Estimates from a network trained on simulations (not first-principles results).

[ML-r2SCAN+rVV10] Ca(OH)₂(H₂O) in bilayer form (remark: this method failed a lab check): ideal work of separation = 0.580 J m-2
[ML-r2SCAN+rVV10] bilayer CuClO2 (remark: this method failed a lab check): ideal work of separation = 0.316 J m-2
[ML-r2SCAN+rVV10] bilayer HgTl2Se4 (remark: this method failed a lab check): ideal work of separation = 0.359 J m-2
[ML-r2SCAN+rVV10] TaTe₂ in bilayer form (remark: this method failed a lab check): ideal work of separation = 0.413 J m-2
[ML-r2SCAN+rVV10] BaGeI in bilayer form (remark: this method failed a lab check): ideal work of separation = 0.220 J m-2
[ML-r2SCAN+rVV10] bilayer BiS2 (remark: this method failed a lab check): ideal work of separation = 0.374 J m-2
[ML-r2SCAN+rVV10] bilayer As2O3 (remark: this method failed a lab check): ideal work of separation = 0.285 J m-2
[ML-r2SCAN+rVV10] CaBr₂(H₂O)₂ in bilayer form (remark: this method failed a lab check): ideal work of separation = 0.367 J m-2
[ML-r2SCAN+rVV10] AcAgP₂Se₆ in bilayer form (remark: this method failed a lab check): ideal work of separation = 0.264 J m-2
[ML-r2SCAN+rVV10] MoFeCl₅ in bilayer form (remark: this method failed a lab check): ideal work of separation = 0.205 J m-2
[ML-r2SCAN+rVV10] bilayer ZnSeO3(H2O) (remark: this method failed a lab check): ideal work of separation = 0.267 J m-2
[ML-r2SCAN+rVV10] bilayer NbSe2I2 (remark: this method failed a lab check): ideal work of separation = 0.232 J m-2
[ML-r2SCAN+rVV10] RaBiSe₂F in bilayer form (remark: this method failed a lab check): ideal work of separation = 0.324 J m-2
[ML-r2SCAN+rVV10] YTe₃ in bilayer form (remark: this method failed a lab check): ideal work of separation = 0.380 J m-2
[ML-r2SCAN+rVV10] AgCSO₃F₃ in bilayer form (remark: this method failed a lab check): ideal work of separation = 0.147 J m-2
[ML-r2SCAN+rVV10] Zr₅P₂Te₄ in bilayer form (remark: this method failed a lab check): ideal work of separation = 0.381 J m-2
[ML-r2SCAN+rVV10] bilayer Ag2IF(H2O) (remark: this method failed a lab check): ideal work of separation = 0.568 J m-2
[ML-r2SCAN+rVV10] FeO(OH) in bilayer form (remark: this method failed a lab check): ideal work of separation = 0.912 J m-2
[ML-r2SCAN+rVV10] VTe₄Br in bilayer form (remark: this method failed a lab check): ideal work of separation = 0.303 J m-2
[ML-r2SCAN+rVV10] Mg₂Tl₂Se₅ in bilayer form (remark: this method failed a lab check): ideal work of separation = 0.284 J m-2
[ML-r2SCAN+rVV10] Nb₂LiTe₄ in bilayer form (remark: this method failed a lab check): ideal work of separation = 0.392 J m-2
[ML-r2SCAN+rVV10] bilayer V2BiS4 (remark: this method failed a lab check): ideal work of separation = 0.398 J m-2
[ML-r2SCAN+rVV10] Mn(OH)₂ in bilayer form (remark: this method failed a lab check): ideal work of separation = 0.568 J m-2
[ML-r2SCAN+rVV10] VGeS₃ in bilayer form (remark: this method failed a lab check): ideal work of separation = 0.291 J m-2